Learned estimates of DFT results (not simulated directly):

With ML-r2SCAN, we obtain for ZrCuRh2 (Fm-3m) an electron-phonon resistivity at 300 K of 13.1 micro-ohm cm.

Calculations on the (100) facet of ScPbNaO4 (Pmc21) (from the bulk band edges) with ML-HSE06 yield an ionisation energy of 6.48 eV.

Calculations on a VPt/Al2O3 stack, with 7 interfacial O atoms per nm² with ML-r2SCAN (remark: a learned potential made the glass) yield an unrelaxed W_sep of 2.29 J/m².

With ML-r2SCAN with HSE06 band edges, we obtain for Cu deposited on α-Ga2O3 (0001) (remark: this method failed a lab check) a Schottky barrier height for electrons of 1.62 eV.